Neural-network predictions for possibly hypothetical materials (not simulated directly)

Ni2Pt3O8 in C2/m; ML-r2SCAN shifted to the HSE06 gap; refractive index along the c axis at 589 nm 2.73